Machine-learning estimates, not calculations

We ran estimated HSE06 on Y replacing Si next to Cd replacing Si in 4H-SiC (remark: shallow levels aren't counted) and found that its (2-/3-) CTL above the VBM is 1.93 eV.